Source of all values: a machine-learned model estimating the named method's output, not calculations or measurements. Some random noise has been added.

Note that the ML-estimated DFT-HSE06 binding energy Eb (neutral defects, isolated defects minus complex) for the chromium–palladium complex (Cr(i)–Pd(i)) in beta-Ga2O3 (No. 12) is 1.1 eV.
For a defect pair of a Ta interstitial and a Ta interstitial in zinc-blende InP (No. 216), ML-estimated DFT-HSE06 gives the binding energy (positive if they attract) (between neutral defects) as about 1.41 eV.
Our ML-estimated DFT-HSE06 estimate of the pairing energy for neutral defects (energy cost of separating the pair) for a Hf interstitial defect paired with a vanadium interstitial defect in alpha-quartz silicon dioxide (#154) is about 1.6 eV.
As for the B-H pair ($\mathrm{B_{i}}$–$\mathrm{H_{i}}$) in sinoite (Si$_{2}$N$_{2}$O), the binding energy (positive if they attract) (between neutral defects) with ML-estimated DFT-HSE06 comes out at 3.42 eV.
The predicted E_b (energy released on pairing) for neutral pair from neutral constituents for a Sb_N-Li_B pair in boron nitride (No. 216), using ML-estimated DFT-HSE06, is 5.5 eV.
Result for a pair made of a H interstitial and a Sn vacancy in α-tin monoxide, ML-estimated DFT-HSE06 level, binding energy of the complex for neutral defects (isolated defects minus complex): 1.67 eV.
Within the ML-estimated DFT-HSE06 approximation, the E_bind for neutral pair from neutral constituents (positive = bound) for the Se_As–Moᵢ center in CuAu-I ordered In₀.₅Ga₀.₅As (ordered arrangement of the alloy atoms) takes the value 0.3 eV.
The value we adopt for the ML-estimated DFT-HSE06 binding energy E<sub>b</sub> for neutral defects (isolated defects minus complex) of the Sb<sub>W</sub>–V<sub>Se</sub> pair in 2H-tungsten(IV) selenide is 1.7 eV.
Using ML-estimated DFT-HSE06, we find that the binding energy E_b (> 0 is attractive) for neutral pair from neutral constituents for the Sb-Hf pair (Sb_O–Hf_Ce) in ceria (ceric oxide) is 3.34 eV.
Evaluating the binding energy of the complex (neutral defects, energy cost of separating the pair) for a lanthanum-on-silicon substitution complexed with an interstitial chromium atom in beta-Si3N4 with ML-estimated DFT-HSE06 gives 6.25 eV.
Result for a pair made of interstitial lithium and interstitial oxygen (Liᵢ–Oᵢ) in cubic ZnS, ML-estimated DFT-HSE06 level, binding energy (positive if they attract) (between neutral defects): about 2.6 eV.
